{"compound": "P-4m2 InGaSb2(100) [zincblende (110)] on P42/mnm SnO2(101)", "method": "ML-r2SCAN+rVV10 with HSE06 band edges", "valence band lineup (InGaSb2 measured from SnO2) [eV]": 3.00}
{"compound": "zinc-blende BN(100)/Cs2ZrCl6(111) heterojunction", "method": "ML-r2SCAN+rVV10 with HSE06 band edges", "valence band lineup (BN measured from Cs2ZrCl6) [eV]": 2.22}
{"compound": "CaCd2Sb2(0001)/CdTe(111)A heterojunction, coincidence cell 2", "method": "ML-r2SCAN+rVV10 with HSE06 band edges", "valence band lineup (CaCd2Sb2 measured from CdTe) [eV]": 0.89}
{"compound": "TbN(100)/La2O2S(0001) heterojunction", "method": "ML-r2SCAN+rVV10 with HSE06 band edges", "remark": "4f levels left out", "valence band lineup (TbN measured from La2O2S) [eV]": 1.79}
{"compound": "NaCl(110)/AlGa3N4(010) [wurtzite (11-20)] heterojunction", "method": "ML-r2SCAN+rVV10 with HSE06 band edges", "valence band lineup (NaCl measured from AlGa3N4) [eV]": -2.41}
{"compound": "P63/mmc MoSe2(0001) on I-42d ZnSiAs2(110)", "method": "ML-r2SCAN+rVV10 with HSE06 band edges", "valence band lineup (MoSe2 measured from ZnSiAs2) [eV]": 0.02}
{"compound": "NaN3(01-12)/YInO3(10-10) heterojunction", "method": "ML-r2SCAN+rVV10 with HSE06 band edges", "valence band lineup (NaN3 measured from YInO3) [eV]": 0.20}
{"compound": "CuCrO2(1-102)/LaAsTe(001) heterojunction", "method": "ML-r2SCAN+rVV10 with HSE06 band edges", "valence band lineup (CuCrO2 measured from LaAsTe) [eV]": -1.67}
{"compound": "CuAlS2(103)/SiB3(010) heterojunction", "method": "ML-r2SCAN+rVV10 with HSE06 band edges", "valence band lineup (CuAlS2 measured from SiB3) [eV]": -0.08}
{"compound": "Na3As(0001)/ZrSe2(0001) heterojunction", "method": "ML-r2SCAN+rVV10 with HSE06 band edges", "valence band lineup (Na3As measured from ZrSe2) [eV]": 0.40}
{"compound": "ε-GaSe(0001)/MgI2(0001) heterojunction", "method": "ML-r2SCAN+rVV10 with HSE06 band edges", "valence band lineup (GaSe measured from MgI2) [eV]": 1.32}
{"compound": "LiZnP(110)/NbBO4(100) heterojunction", "method": "ML-r2SCAN+rVV10 with HSE06 band edges", "valence band lineup (LiZnP measured from NbBO4) [eV]": 3.38}